ML estimates for materials that may not exist (not calculations):

Pt₃Si/SiGe (100) metal-semiconductor junction by ML-r2SCAN with HSE06 band edges (remark: this method failed a lab check) -> electron barrier height 0.8 eV
Au in Ti at 600 K by ML-DFT-r2SCAN -> free energy of grain boundary segregation -0.3 eV
Mn2Fe7SnAs14O32 (space group P-1) by ML-r2SCAN+U (remark: without LO-TO splitting) -> highest Γ-point phonon frequency 808 cm^-1
Sc₃GaSi₃ (space group C2/m) by ML-DFT-r2SCAN -> Drude plasma energy ħΩ_p 2.4 eV
CsPO₃ (space group I422) by ML-DFT-r2SCAN -> valence-band hole effective mass 8 m_e
Ca2Cu2Sn3 (space group C2/m) by ML-DFT-r2SCAN -> shear modulus G 31 GPa
CaY3In2 (space group Pmc21), (010) surface by ML-RPBE -> ΔE_H (RPBE) -0.9 eV
CoPd₂Pt₉ (space group P4/mmm) by ML-DFT-r2SCAN -> Drude plasma energy ħΩ_p 5.8 eV